Machine-learning estimates, not calculations

BN in No. 216, W$_\text{B}$–Na$_\text{B}$ complex
functional: ML-estimated DFT-HSE06
E$_{b}$ (isolated defects minus complex) for Fermi level at the conduction band minimum: 0.06 eV

corundum (Al$_{2}$O$_{3}$), F$_\text{i}$–Re$_\text{Al}$ complex
functional: ML-predicted DFT-HSE06
E$_{b}$ (isolated defects minus complex) for Re$_\text{Al}^{2+}$ + F$_\text{i}^{-}$ -> (Re$_\text{Al}$–F$_\text{i}$)$^{+}$: 1.39 eV

ceria (CeO$_{2}$) in No. 225, Va$_\text{O}$–Zr$_\text{Ce}$ complex
functional: ML-DFT-HSE06
E$_{b}$ (isolated defects minus complex) for Zr$_\text{Ce}^{0}$ + Va$_\text{O}^{+}$ -> (Zr$_\text{Ce}$–Va$_\text{O}$)$^{+}$: 0.39 eV

2H-WSe2 in P63/mmc, Al on W's site next to Na on W's site
functional: estimated DFT-HSE06
remark: shallow levels aren't counted
(2-/3-) triple acceptor level above the valence band: 1.05 eV

3C-SiC in F-43m, Be on Si's site next to P on C's site
functional: ML-DFT-HSE06
remark: shallow levels aren't counted
(0/-) acceptor level above the valence band: 0.78 eV

ZnSe in No. 216, Va$_\text{Zn}$-mediated Ge$_\text{Zn}$ diffusion, zinc-blende, -2 charge state
functional: ML-predicted DFT-r2SCAN
migration barrier: 1.6 eV

AlN in No. 186, hafnium interstitial migration, wurtzite, +1 charge state
functional: estimated DFT-HSE06
migration barrier: 1.66 eV

monoclinic Ga$_{2}$O$_{3}$, Mo$_\text{Ga}$–In$_\text{Ga}$ complex
functional: ML-predicted DFT-HSE06
E$_{b}$ (isolated defects minus complex) for In$_\text{Ga}^{0}$ + Mo$_\text{Ga}^{2+}$ -> (In$_\text{Ga}$–Mo$_\text{Ga}$)$^{2+}$: -0.03 eV